# A fitted model's guesses for real and hypothetical materials

Formula & Space group & Case & Functional & Remark & Result \\
\hline
MoO5SiV & C2/c, no. 15 & - & ML-r2SCAN+U & - & hole mass 4 m_e \\
Ga3Ni5Y2 & Cmcm, no. 63 & - & ML-r²SCAN & - & bulk modulus 127 GPa \\
Sb(01-12)–1L-SnSe interface & - & - & ML-r2SCAN+rVV10 & - & unrelaxed work of separation 0.5 J/m² \\
In2MnS6Tl2 & C2/m, no. 12 & at a temperature of 300 K & ML-r²SCAN & - & isotopically pure lattice thermal conductivity 1.0 W/(m K) \\
CuPd2SnTi2 & P-3, no. 147 & - & ML-r²SCAN & - & plasma frequency 2.0 eV \\
HfGa2/AlP(001) & - & - & ML-r²SCAN & - & interface energy 0.9 J/m² \\
junction between β-Al1.5In0.5O3 and β-Al0.75In0.25GaO3 on a (010) β-Al0.5Ga1.5O3 substrate & - & - & an ML model of a dielectric-dependent hybrid + SOC & this method failed a lab check & electron barrier from the first layer into the second -0.3 eV \\
CdF2O2Pb2 & C2/m, no. 12 & - & ML-HSE & - & predicted band gap 3.3 eV \\
BiIn14Sn & P4/mmm, no. 123 & - & ML-r²SCAN & - & plasma frequency 7.5 eV \\
HgMg2Se5Zn2 & I-4m2, no. 119 & - & ML-r2SCANh & - & electronic permittivity 5.7 \\
Ge0.28Te0.36Se0.36 glass & - & - & ML-r2SCAN+rVV10 & a learned potential made the glass & formation energy -0.1 eV/atom \\
Bi4O7(010) (P-1)/Ba2SnO4(001) (I4/mmm) junction & - & - & ML-r2SCAN+rVV10 with HSE06 band edges & - & valence offset (film less substrate) 0.3 eV \\
MgO(100) (Fm-3m)/MgB7(011) (Imma) junction & - & - & ML-r2SCAN+rVV10 with HSE06 band edges & - & valence offset (film less substrate) -2.4 eV \\
Si0.53Se0.1S0.37 glass & - & - & ML-r2SCAN with HSE06's shift & a learned potential made the glass; this method failed a lab check & predicted Tauc gap 2.1 eV \\
Rh2Zn13 & P-1, no. 2 & - & ML-r²SCAN & - & formation energy -0.2 eV/atom \\
junction between Al0.375Ga0.625As and In0.1875Al0.375Ga0.4375As on a (001) GaAs substrate & - & - & ML-HSE06 + SOC & this method failed a lab check & hole barrier from the first layer into the second -0.1 eV \\
PdTe2 & Cmc2_1, no. 36 & (010) surface plane & ML-r2SCAN+rVV10 & - & work function 4.8 eV \\
orthorhombic Ca2Ge & - & - & ML-r2SCAN, quasi-harmonic to first order & - & mean linear thermal expansion at 300 K by r2SCAN 15 10⁻⁶/K \\
junction between As0.875Sn0.125 and Al0.3125Ga0.6875As0.625P0.375 on a (001) Si0.125Ge0.875 substrate & - & - & ML-HSE06 + SOC & this method failed a lab check & hole barrier from the first layer into the second 0.4 eV \\
K2TeS2 & Cmc21 & - & ML-r²SCAN & - & electronic permittivity by r2SCAN 5.5 \\
SiTc2V & Fm-3m, no. 225 & - & ML-r²SCAN & - & predicted band gap 0.0 eV \\
2H β-CCuNS & - & (21-30) surface plane, from the bulk band edges & ML-r²SCAN & - & ionization potential 4.9 eV \\
amorphous Mg72Zn16Ga12 oxide & - & - & ML-r2SCAN+rVV10 & a learned potential made the glass & Young's modulus 117 GPa \\
Ba3LaO9Pt2 & C2/c, no. 15 & - & ML-r²SCAN & - & bulk modulus 110 GPa \\